Values estimated by a neural network for real and hypothetical materials (not simulated directly):

Ca2Y2Bi2SeS7 in C2/c, (100) surface; ML-r2SCAN+rVV10; IP: 5.41 eV
InSiTe2 in #14, (110) facet; ML-r2SCAN+rVV10; IP: 4.74 eV
Bi2Zn2O5 in P-3m1, (10-10) surface; ML-r2SCAN+rVV10; IP: 5.21 eV
Hf2Ba3O7 in #42, (010) facet; ML-r2SCAN meta-GGA; IP: 3.82 eV
Al6YBC6 in #152, (10-10) facet; ML-r2SCAN+rVV10; IP: 4.26 eV
RuC4O2N2 in #166, (01-12) facet; ML-r2SCAN meta-GGA; IP: 7.07 eV
Li3SbSe4 in #217, (110) facet; ML-r2SCAN meta-GGA; IP: 5.53 eV
Al4B2O9 in #55, (010) facet; ML-r2SCAN meta-GGA; IP: 7.16 eV
CuInZrSeS2 in Cmcm, (001) surface; ML-r2SCAN+rVV10; IP: 5.10 eV
Ta2SrSb2O9 in #42, (021) facet; ML-r2SCAN meta-GGA; IP: 6.26 eV
Na3AlH6 in Fm-3m, (110) surface; ML-r2SCAN+rVV10; IP: 4.44 eV
SmNaO2 in #141, (101) facet; ML-r2SCAN meta-GGA (remark: 4f levels left out); IP: 4.69 eV
Pt3PdCs2S6 in #166, (11-20) facet; ML-r2SCAN+rVV10; IP: 4.44 eV
Al4B2TeO12 in #148, (11-20) facet; ML-r2SCAN meta-GGA; IP: 7.34 eV
CsK4HAu2O5 in #2, (102) facet; ML-r2SCAN meta-GGA; IP: 2.99 eV
UCa2Cs3S6 in #12, (201) facet; ML-r2SCAN+rVV10; IP: 3.05 eV
ScBiCl6 in #148, (01-12) facet; ML-r2SCAN+rVV10; IP: 7.93 eV
Cd2Mg2TeS3 in #5, (001) facet; ML-r2SCAN+rVV10; IP: 6.02 eV
GeSi2O2 in #1, (010) facet; ML-r2SCAN meta-GGA; IP: 5.19 eV
Al3AsO4 in #31, (010) facet; ML-r2SCAN meta-GGA; IP: 5.69 eV
MgNaAs in #129, (001) facet; ML-r2SCAN meta-GGA; IP: 3.07 eV
CaBa3H2S3 in #123, (101) facet; ML-r2SCAN meta-GGA; IP: 4.51 eV
TiTl4O4 in #82, (110) facet; ML-r2SCAN meta-GGA; IP: 5.10 eV
KAgCdS2 in Cccm, (010) surface; ML-r2SCAN+rVV10; IP: 3.63 eV
AlCr12Rh7O48 in P1, (02-1) surface; ML-r2SCAN+U; IP: 7.24 eV
SrLi6Ga2Se6S4 in P-1, (11-1) surface; ML-r2SCAN+D4; IP: 5.18 eV
ZrCs2Se3 in #63, (150) facet; ML-r2SCAN+rVV10; IP: 4.30 eV
K4HfO4 in P42/nmc, (110) surface; ML-r2SCAN meta-GGA; IP: 3.42 eV
OSCl3F3 in #14, (100) facet; ML-r2SCAN meta-GGA; IP: 7.83 eV
CdInLiSe3 in #8, (010) facet; ML-r2SCAN+rVV10; IP: 6.14 eV
FeYF6 in #12, (11-2) facet; ML-r2SCAN meta-GGA; IP: 8.25 eV
GaNiF5 in #20, (101) facet; ML-r2SCAN+U+rVV10; IP: 8.82 eV